Crystal; Space group; System; Functional; Remark; Result
GaBaGe₂As₃; No. 62; at 300 K; ML-r²SCAN+rVV10; -; phonon thermal conductivity of the isotopically pure crystal 2.5 W m-1 K-1
La₄NbCoSi₂Ir₄; No. 38; (0 1 1) surface; ML-r²SCAN; -; surface energy σ 1.3 J/m2
VTiTe₄; No. 12; -; ML-r²SCAN; -; bulk modulus 26 GPa
In0.5Ga0.5As/In0.3125Al0.6875As0.5Sb0.5 on InP(001); -; -; ML-HSE06+SOC; this method failed a lab check; VBM of In₀.₅Ga₀.₅As relative to In₀.₃₁₂₅Al₀.₆₈₇₅As₀.₅Sb₀.₅ -0.2 eV
a-SiO₂/crystalline Hf₃NiN₄ interface; -; -; ML-r²SCAN; "a learned potential made the glass; this method failed a lab check"; effective work function 4.4 eV
ZrNi2Si2 on InAlAs2(001); -; -; ML-r²SCAN; -; interfacial energy per unit area (γ_int) 0.9 J/m2
anti-bixbyite magnesium phosphide; -; Al dopant on a Mg site; ML-r²SCAN with HSE06 band edges; further charges may be stable; donor level (+/0) above E_v 2.2 eV
zinc rhodium oxide (ZnRh₂O₄); No. 74; -; ML-r²SCAN+U; -; bulk modulus 196 GPa
InP/MgTe₀.₀₆₂₅Se₀.₉₃₇₅ interface, coherently strained to (001)-oriented InP; -; -; ML-HSE06+SOC; this method failed a lab check; VBM of InP relative to MgSe₀.₉₃₇₅Te₀.₀₆₂₅ 1.0 eV
NpAg₂K₂Se₄; No. 12; missing Ag atom, in the growth that favours it most; ML-r²SCAN+rVV10 with HSE06 band edges; further charges may be stable; formation energy (E_F = E_g/2) 0.1 eV
C2HCl5; P21/c; -; ML-r²SCAN and r²SCAN+rVV10; -; static dielectric constant ε_0 3.8
amorphous GeAsSbTe (atomic ratio Ge:As:Sb:Te = 12:26:26:36); -; -; ML-r²SCAN with HSE06's shift; "a learned potential made the glass; this method failed a lab check"; estimated Tauc optical gap 0.5 eV
strontium pyroarsenate (Sr₂As₂O₇); No. 2; -; ML-HSE06 with spin-orbit coupling where it matters, over all directions; -; electron effective mass 0.5 m_0
AlSb₀.₁₈₇₅As₀.₈₁₂₅/In₀.₄₃₇₅Al₀.₃₇₅Ga₀.₁₈₇₅As interface, coherently strained to (001)-oriented GaAs; -; -; ML-HSE06+SOC; this method failed a lab check; VBM of AlAs₀.₈₁₂₅Sb₀.₁₈₇₅ relative to In₀.₄₃₇₅Al₀.₃₇₅Ga₀.₁₈₇₅As -0.1 eV
Mn₂ZrSe₄; No. 55; -; ML-r²SCAN; -; electronic part of the relative permittivity at the r²SCAN level 10
Hg15Ni13O28; P-3; Ni migration by the vacancy mechanism, charge: 1, path: the easiest; ML-HSE06 on a learned potential's paths; -; barrier height for migration 1.6 eV
Li2COs2O7; C2/c; at 300 K; ML-r²SCAN; -; phonon thermal conductivity of the isotopically pure crystal 4 W m-1 K-1
NiGeO3; R-3; interstitial O; ML-r²SCAN with HSE06 band edges; further charges may be stable; donor level (+/0) above E_v 1.2 eV
yttrium niobate (YNbO₄); No. 13; -; ML-r²SCAN; -; orientation-averaged linear expansion coefficient α(300 K) 8 ×10⁻⁶ K⁻¹
amorphous Al₃₂.₄Y₇.₆O₆₀; -; -; ML-r²SCAN; a learned potential made the glass; dielectric constant κ (static) 10
CoAl (110)/Ga₂O₃ (01−12) (corundum type) stack; -; -; ML-r²SCAN+rVV10 with HSE06 band edges; -; n-type barrier height 1.0 eV
Sr2AgSn4Ge3; P-4m2; -; ML-r²SCAN; -; G 10 GPa
C12H16N2O5; P-1; (001) surface, from the bulk band edges; ML-r²SCAN+rVV10; -; ionization potential (IP) 5.6 eV
Ga₂Mg₇Ca₃; No. 166; -; ML-r²SCAN; -; plasma frequency 4.1 eV
Ga₂₇Sb₂₆P; No. 1; -; ML-HSE; -; ΔE_f -0.2 eV per atom
P63/mmc Hf(10-11) on P-3m1 Pr2O3(0001); -; -; ML-r²SCAN+rVV10; this method failed a lab check; work of separation W_sep 2.1 J/m2
DyOSe; No. 8; temperature: 300; ML-r²SCAN; -; Tr(κ_L)/3 of the isotopically pure material at 300 K (BTE, r2SCAN functional) 5 W m-1 K-1
ScSn₂/GaN (10-10); -; -; ML-r²SCAN with HSE06 band edges; this method failed a lab check; n-type barrier height 0.6 eV
FrRbTl8Ge3Cl22; P2/m; -; ML-r²SCAN+rVV10; -; electron effective mass 1.2 m_0
LiTaO3; Pnma; interstitial O, in the growth that favours it most; ML-r²SCAN with HSE06 band edges; further charges may be stable; formation energy (E_F = E_g/2) 2.8 eV
In₄Pd₂Sc₃; No. 18; -; ML-r²SCAN; -; estimated energy gap 0.0 eV
Nb₂GdCsO₇; No. 26; (0 0 1) surface, from the bulk band edges; ML-HSE; -; ionization potential (IP) 5.2 eV